Estimated by a model fitted to DFT

Task: estimate the surrogate r2SCAN+rVV10 result for copper cadmium tin sulfide (001) (I$\bar{4}$2m) covered by trimolybdenum silicide (100) (Pm$\bar{3}$n) (remark: this method failed a lab check: work of separation).
Answer: work of separation 2.33 J m-2

Q: What does surrogate r2SCAN+rVV10 give for yttrium scandate (100) (Pnma) covered by magnesium germanium nitride (010) (Pna2$_1$)?
A: The work of separation is 1.69 J m-2.

Task: estimate the surrogate r2SCAN+rVV10 result for yttrium tantalate (001) (P2/c) covered by zinc sulfide (100) (F$\bar{4}$3m).
Answer: work of separation 1.16 J m-2

Q: What does surrogate r2SCAN+rVV10 give for Im-3m Fe(100) on P42/mnm IrO2(110)?
A: The work of separation is 3.38 J m-2.

Q: What does surrogate r2SCAN+rVV10 give for P41212 TeO2(110) on C2/c BiO2(111)?
A: The work of separation is 0.93 J m-2.

Task: estimate the surrogate r2SCAN+rVV10 result for AlInP$_2$(100) (P$\bar{4}$m2) [zincblende (110)] covered by platinum(111) (Fm$\bar{3}$m) (remark: this method failed a lab check: work of separation).
Answer: work of separation 3.21 J m-2

Task: estimate the surrogate r2SCAN+rVV10 result for Fm-3m Co2FeSi(110) on Pm-3m YPd3(111).
Answer: work of separation 3.38 J m-2

Q: What does surrogate r2SCAN+rVV10 give for ruthenium diantimonide (010) (Pnnm) covered by KLaTe$_2$(01$\bar{1}$2) (R$\bar{3}$m)?
A: The work of separation is 0.64 J m-2.

Task: estimate the surrogate r2SCAN+rVV10 result for an indium(101)/Pb-terminated lead titanate (100) stack (remark: this method failed a lab check: a work of adhesion's change between two substrates).
Answer: work of separation 0.49 J m-2

Task: estimate the surrogate r2SCAN+rVV10 result for trinickel phosphide (110) (I$\bar{4}$) covered by V$_3$B$_4$(110) (Immm).
Answer: work of separation 4.31 J m-2

Task: estimate the surrogate r2SCAN+rVV10 result for nickel nitride (10$\bar{1}$1) (P6$_3$22) covered by hafnium diboride (10$\bar{1}$1) (P6/mmm).
Answer: work of separation 5.06 J m-2

Q: What does surrogate r2SCAN+rVV10 give for CsS(101) (Immm) covered by pentatitanium trisilicide (10$\bar{1}$0) (P6$_3$/mcm) (remark: this method failed a lab check: work of separation)?
A: The work of separation is 2.23 J m-2.

Q: What does surrogate r2SCAN+rVV10 give for hafnium digermanide (010) (Cmcm) covered by niobium(100) (Im$\bar{3}$m)?
A: The work of separation is 3.73 J m-2.

Task: estimate the surrogate r2SCAN+rVV10 result for Pmmn Cu3Al(001) on P-3m1 Ba5Ta4O15(0001) (remark: this method failed a lab check: work of separation).
Answer: work of separation 0.51 J m-2

Q: What does surrogate r2SCAN+rVV10 give for a lanthanum(001)/magnesium fluoride (110) stack (remark: this method failed a lab check: a work of adhesion's change between two substrates)?
A: The work of separation is 0.7 J m-2.

Task: estimate the surrogate r2SCAN+rVV10 result for P4/nmm TmOI(001) on Amm2 BaTiO3(010).
Answer: work of separation 0.3 J m-2